Estimates for ideal, clean interfaces

When P-3m1 Sm2O2Se(01-11) on Fm-3m LiF(100) is calculated with ML-r2SCAN+rVV10, the work of separation per unit area is 0.49 J/m². When β-Co (111) on CsCl-type TbMg (110) is calculated with ML-r2SCAN+rVV10, the work of separation per unit area is 3.08 J/m². When Fd-3m YPt2(100) on Fm-3m HoAs(100) is calculated with ML-r2SCAN+rVV10, the work of separation per unit area is 1.97 J/m². When rhombohedral Ge<sub>4</sub>As<sub>2</sub>Te<sub>7</sub> (0001) on hexagonal CdS (0001)B is calculated with ML-r2SCAN+rVV10, the work of separation per unit area is 0.4 J/m². When P63/mmc La(0001) on P42/mnm SnO2(110) is calculated with ML-r2SCAN+rVV10 (remark: this method failed a lab check: work of separation), the work of separation per unit area is 3.15 J/m². When TiSi<sub>2</sub> (001) [Fddd] on cubic YSe (100) is calculated with ML-r2SCAN+rVV10, the work of separation per unit area is 1.77 J/m². When Pnma YAlO3(100) on F-43m ZnS(110) is calculated with ML-r2SCAN+rVV10, the work of separation per unit area is 1.5 J/m². We ran ML-r2SCAN+rVV10 on the MoO<sub>2</sub> (010) (tugarinovite type)/Ca (111) interface (remark: this method has passed no lab check, and failed one on pairs that react) and found that its interface separation energy is 3.16 J/m². When I4/m Nb5Se4(100) on Fm-3m Rb2SnCl6(100) is calculated with ML-r2SCAN+rVV10 (remark: this method failed a lab check: work of separation), the work of separation per unit area is 0.18 J/m². We ran ML-r2SCAN+rVV10 on Zr(0001) on TiSi2(111) (C49 structure) (remark: this method has passed no lab check, and failed one on pairs that react) and found that its interface separation energy is 3.9 J/m². When tetragonal BaTiO<sub>3</sub> (110) on double perovskite Ca<sub>3</sub>WO<sub>6</sub> (10-1) is calculated with ML-r2SCAN+rVV10, the work of separation per unit area is 2.3 J/m². We ran ML-r2SCAN+rVV10 on Im-3m W(111) on I4/mmm NbGa3(001) and found that its work of separation per unit area is 4.09 J/m². We ran ML-r2SCAN+rVV10 on CrB-type NiB (110) on tetragonal PbF<sub>4</sub> (001) (remark: this method failed a lab check: work of separation) and found that its work of separation per unit area is 2.43 J/m². When cubic Ni<sub>3</sub>Ge (100) on triclinic CaGe<sub>2</sub>O<sub>5</sub> (100) is calculated with ML-r2SCAN+rVV10 (remark: this method failed a lab check: work of separation), the work of separation per unit area is 1.84 J/m². We ran ML-r2SCAN+rVV10 on rutile-type RuO<sub>2</sub> (101) on tetragonal Mo<sub>2</sub>N (100) and found that its work of separation per unit area is 2.91 J/m². We ran ML-r2SCAN+rVV10 on hexagonal Ti<sub>2</sub>GaC (0001) on cubic ZrRh<sub>3</sub> (100) and found that its work of separation per unit area is 5.72 J/m². When CsCl-type TbMg (100) on cubic LiCl (100) is calculated with ML-r2SCAN+rVV10 (remark: this method failed a lab check: work of separation), the work of separation per unit area is 0.63 J/m². When hexagonal KSnAs (10-10) on tetragonal PrOCl (001) is calculated with ML-r2SCAN+rVV10, the work of separation per unit area is 0.34 J/m². When hexagonal WC (10-10) on cubic LaCd (110) is calculated with ML-r2SCAN+rVV10, the work of separation per unit area is 3.24 J/m². When orthorhombic IrSi (011) on hexagonal SrAg<sub>5</sub> (10-10) is calculated with ML-r2SCAN+rVV10, the work of separation per unit area is 2.4 J/m². We ran ML-r2SCAN+rVV10 on β-Ta<sub>2</sub>N (10-10) on cubic TaIr<sub>3</sub> (111) and found that its work of separation per unit area is 4.92 J/m². We ran ML-r2SCAN+rVV10 on Pm-3m LiTl(100) on P-3m1 Ta2C(0001) and found that its work of separation per unit area is 2.47 J/m². When rock-salt ThGe (100) on tetragonal NbRu (110) is calculated with ML-r2SCAN+rVV10, the work of separation per unit area is 3.26 J/m². When Pm-3n Nb3Te(111) on Fm-3m CdF2(111) is calculated with ML-r2SCAN+rVV10 (remark: this method failed a lab check: work of separation), the work of separation per unit area is 1.7 J/m². When hexagonal TaB<sub>2</sub> (10-11) on trigonal Mg<sub>3</sub>Sb<sub>2</sub> (0001) is calculated with ML-r2SCAN+rVV10 (remark: this method failed a lab check: work of separation), the work of separation per unit area is 1.37 J/m². We ran ML-r2SCAN+rVV10 on cubic TaN (100) on cubic TmMg (110) and found that its work of separation per unit area is 2.8 J/m². When brownmillerite Ca<sub>2</sub>Al<sub>2</sub>O<sub>5</sub> (010) on rhombohedral NdAlO<sub>3</sub> (11-20) is calculated with ML-r2SCAN+rVV10, the work of separation per unit area is 2.74 J/m². When C2/c Ta6S(100) on P-3m1 MgBe2N2(0001) is calculated with ML-r2SCAN+rVV10 (remark: this method failed a lab check: work of separation), the work of separation per unit area is 1.92 J/m². When cubic FeNi<sub>3</sub> (110) on cubic LiCl (100) is calculated with ML-r2SCAN+rVV10 (remark: this method failed a lab check: work of separation), the work of separation per unit area is 0.56 J/m². We ran ML-r2SCAN+rVV10 on orthorhombic YGe<sub>3</sub> (010) on tetragonal AlInAs<sub>2</sub> (112) [zincblende (110)] (remark: this method failed a lab check: work of separation) and found that its work of separation per unit area is 1.47 J/m². We ran ML-r2SCAN+rVV10 on cubic GaAs (110) on tetragonal SnO (001) and found that its work of separation per unit area is 0.43 J/m². When P63/mmc NiSb(10-11) on I4/mmm Ba3In2O6(001) is calculated with ML-r2SCAN+rVV10 (remark: this method failed a lab check: work of separation), the work of separation per unit area is 1.14 J/m².